Machine-learning estimates for known or invented materials (not first-principles results)

ML-DFT-r2SCAN gives Y2PdPtZn4 (space group Amm2) a crystal binding energy relative to isolated atoms of 3.66 eV/atom.
ML-r2SCAN+rVV10 gives C3H4N8O4 (space group P-1) a crystal binding energy relative to isolated atoms of 4.28 eV/atom.
ML-r2SCAN+rVV10 predicts that Ag1 La1 S1 Te1 (space group R-3m) has a crystal binding energy relative to isolated atoms of 4.71 eV/atom.
ML-DFT-r2SCAN gives La2Ni3Zn5 (space group P-4m2) a crystal binding energy relative to isolated atoms of 3.22 eV/atom.
ML-DFT-r2SCAN predicts that Ga1 N2 Zr4 (space group R-3m) has a crystal binding energy relative to isolated atoms of 6.29 eV/atom.
ML-DFT-r2SCAN gives Hg1 O2 Se2 Zn3 (space group C2) a crystal binding energy relative to isolated atoms of 2.89 eV/atom.
ML-DFT-r2SCAN predicts that Rh1 Ta2 V3 (space group P63/mmc) has a crystal binding energy relative to isolated atoms of 6.24 eV/atom.
ML-r2SCAN+rVV10 gives Ba1 Ca24 Se32 Sr7 (space group P1) a crystal binding energy relative to isolated atoms of 4.72 eV/atom.
ML-DFT-r2SCAN gives Ag10 As1 B15 Ca1 O31 (space group P-1) a crystal binding energy relative to isolated atoms of 5.60 eV/atom.
ML-r2SCAN+rVV10 predicts that Ag3 In4 Te28 Tl3 Zr13 (space group Cm) has a crystal binding energy relative to isolated atoms of 4.21 eV/atom.
ML-DFT-r2SCAN gives LaGaAl (space group Immm) a crystal binding energy relative to isolated atoms of 4.16 eV/atom.
ML-DFT-r2SCAN predicts that Ni2 Ru4 Ta3 Ti1 V2 (space group P4/mmm) has a crystal binding energy relative to isolated atoms of 6.47 eV/atom.